# Machine-learning estimates for known or invented materials

Ni2Ga3/AlGaN2(0001) contact | ML-r²SCAN with HSE06 band edges (remark: this method failed a lab check) | electron barrier: 1.80 eV
Al2Si4O11 (P-1), O-site N | ML-r²SCAN+rVV10 with HSE06 band edges (remark: further charges may be stable) | transition level above valence band (0/-1): 2.41 eV
Hf2GeN4 (R-3), migration of the N vacancy, ion charge: 2, path: the easiest | ML-HSE06 on a learned potential's paths | migration barrier: 1.37 eV
Ru(0001)/YB6(111) (calcium hexaboride type) interface | ML-r²SCAN+rVV10 (remark: this method failed a lab check) | work of separation: 3.36 J/m²